Calculated results with some random noise added

* m-hafnia, N–S defect pair (N_i–S_O): approximate HSE06 (remark: S_O–N_i(0) can rearrange into a lower defect; S_O–N_i can rearrange into a lower defect; N_i can rearrange into a lower defect; a level of S_O–N_i may be missing) binding energy (positive if they attract) (between neutral defects) 0.45 eV
* baddeleyite (zirconium dioxide), Hf–Ca defect pair (Hf_Zr–Ca_Zr): approximate HSE06 binding energy (positive if they attract) (Ca_Zr(-2) + Hf_Zr(0) → Ca_Zr–Hf_Zr(-2)) -0.2 eV
* zinc-blende GaP in F-43m, O on P's site next to Te on P's site: approximate HSE06 (remark: the host may rearrange around O_P–Te_P(0)) binding energy (positive if they attract) (O_P(-1) + Te_P(+1) → O_P–Te_P(0)) 0.88 eV
* alpha-aluminum oxide, N–Hf defect pair (N_O–Hf_Al): approximate HSE06 binding energy (positive if they attract) (between neutral defects) 4.59 eV